Neither calculated nor measured, every value below is a machine-learned model's estimate of what the named method would find. Some random noise has been added.

With surrogate r2SCAN, the segregation energy per atom (most stable interface position minus a position inside the semiconductor) for interstitial Mn in the interfacial region of MoSi<sub>2</sub>/Ge(001) (remark: an idealized interface) is about -3.76 eV.
The interfacial dopant segregation energy that surrogate r2SCAN assigns to the LaGe/Ge(110) heterointerface hosting an interstitial Hf atom (remark: an idealized interface) is about -3.2 eV.
This section concerns Al on a host lattice site at the interface between Bi (arsenic type) and Ge(111) (remark: an idealized interface), whose minimum segregation energy (interface minus semiconductor interior, at the most favourable site) in surrogate r2SCAN is about -0.2 eV.
For Al on the Si sublattice at the plane of contact between Sc (hcp) and Si(001) (remark: an idealized interface), we find the surrogate r2SCAN bulk-to-interface segregation energy to be -1.37 eV.
The surrogate r2SCAN dopant segregation energy for the Na_i defect placed at the NiGa-on-Si(001) interface (remark: an idealized interface) is -1.5 eV.
For a system consisting of Zn on the Ge sublattice at the junction of ZrC and Ge(110) (remark: an idealized interface), the surrogate r2SCAN minimum segregation energy (interface minus semiconductor interior, at the most favourable site) is -1.0 eV.
